# Machine-learning estimates for materials that may not exist

ordered InSb0.5P0.5 in Pbam, no. 55 by ML-r2SCAN+rVV10 => cohesive energy 3.13 eV/atom
LuNpS4 in C2/m, no. 12 by ML-r2SCAN+rVV10 shifted to the HSE06 gap => efficiency of an ideal solar cell 0.5 μm thick by direct absorption 22.4 %
orthorhombic MgSiN2 (010)/orthorhombic RbO (011) interface by ML-r2SCAN+rVV10 with HSE06 band edges => conduction offset (film less substrate) -0.36 eV
CoIn8Sc2 in P4/mmm, no. 123 by ML-r2SCAN => interband ε2 (1.25 eV) 37.0
Al3As4CdLi in P-43m, no. 215 by ML-r2SCAN+rVV10 shifted to the HSE06 gap => predicted onset above band gap 0.129 eV
Hf2O9Sr3Ti in P-3m1, no. 164 by ML-r2SCAN shifted to the HSE06 gap => refractive index at 589 nm (along c) 2.07
GeK2P2 in Ibam, no. 72, evaluated at temperature T = 300 K by ML-r2SCAN+rVV10 => frequency below which heat is carried (90%) 178 cm-1
BaMnO10Te4 in P4/ncc, no. 130 by ML-r2SCAN+U shifted to the HSE06 gap => birefringence at 589 nm 0.085
Cu3Ga2Pd3 in Pccm, no. 49 by ML-r2SCAN => cohesive energy 4.12 eV/atom
CrCs4S4 in P42/nmc, no. 137 by ML-r2SCAN+rVV10 => distance to the next conduction band 0.02 eV
BaO8P2Th in C2/c, no. 15 by ML-r2SCAN => longitudinal sound speed 4.67 km/s
ZrPd6Fe4 in P-6m2 by ML-r2SCAN => interband ε2 (1.25 eV) 33.3